Surrogate-model predictions

Ge-I, S at a site normally held by Ge adjacent to a single Te atom replacing Ge by ML-estimated HSE06 (remark: shallow levels aren't counted) → transition level above valence band (+2/0) 0.65 eV
α-SnO [P4/nmm], Br on O's site next to K on Sn's site by estimated HSE06 → binding energy (Fermi level at mid-gap) 0.33 eV
zinc-blende GaP, In on Ga's site next to a vacancy of P by surrogate HSE06 (remark: shallow levels aren't counted) → transition level above valence band (-1/-2) 2.01 eV
2H-MoS2 [P63/mmc], Ga occupying one Mo site paired with an interstitial Li atom at nearest-neighbour distance by ML-estimated HSE06 → neutral binding energy 1.9 eV